## Sr<sub>2</sub>CuGaO<sub>3</sub>S in No. 129, Cr on the Ga site (CrGa)
ML-r2SCAN with HSE06 band edges results
remark: further charges may be stable
transition level above valence band (+1/0): 0.62 eV

## Ca2CdSb2 in Pnma, (101) surface
ML-r2SCAN+rVV10 results
ionization potential: 3.51 eV

## Pb<sub>2</sub>BiAsF<sub>4</sub> in No. 156, (10-10) facet, from the bulk band edges
ML-HSE06 results
ionization potential: 4.66 eV

## Fe(SeO<sub>4</sub>)(OH) in No. 15
ML-HSE06 results
electronic permittivity: 3.54